Estimates for ideal, clean interfaces

Calculations on a film of WSi2(001) [I4/mmm] on NbO(100) [Pm-3m] with ML-estimated r²SCAN+rVV10 yield a work of separation of 3.72 J/m^2.